ML estimates for real and hypothetical materials:

ML-r2SCAN meta-GGA predicts that LuSnGa2 in P4/mmm has a reflectance at a wavelength of 633 nm of 71.7 %.
ML-r2SCAN + SOC gives Cs2Mg2TeO6 in C2/m an energy separation of the spin-split conduction bands of 0.0 meV.